Predictions of a model fitted to DFT for possibly hypothetical materials (not calculations)

ML-r2SCAN meta-GGA run on Y4V6GaIrRh3 (space group P21/c) finished: θD (from mean phonon frequency) = 318 K